Estimates, from a fitted model

Each compound, then its ML-estimated energy of formation [eV/atom]
Fe2V -0.12
Br2In -0.94
Pt4P3 -0.52
Fm-3m Cd2Sn -0.01
Co3V5 -0.16
TiW7 -0.07
BrCNaO -1.20
KPd2O2 -0.88
BeSeO4 -1.54
SrCe2S4 -2.46
Be2Br16Na6Pd3 -1.24
AlSi 0.00
GeZr3 -0.62
Ga2S -0.50
Li3Sn -0.40
Mn2PbS8 -0.47
P21/c IF3 -1.32
Y2Sc5Sb3O18 -3.17
Os0.3Cd0.7O2 -1.12
Au2Cl -0.11
Ti3TlIn5Te8S6 -0.72
Ga2InN5Sr3 -0.71
BaH4Mg -0.48
F6Rh -1.24
monoclinic AsFe2HO5 (P2_1/c) -1.50
Ge2Pt3I12Br4 -0.33
Pm-3m BTb -0.50
O4ScTa -3.52
GdBa2Cu3O7 -2.11
Co2Cu3Rb2Se12 -0.46
IrMg2 -0.36
Ge2Sr2Te5 -0.91